| crystal | symmetry | theory | hole mass [m_e] |
|---|---|---|---|
| Ga2TaSbO8 | Cc | ML-r2SCAN meta-GGA | 2.60 |
| calcium mercury selenide (CaHg2Se3) | Imm2 | ML-r2SCAN+rVV10 | 0.92 |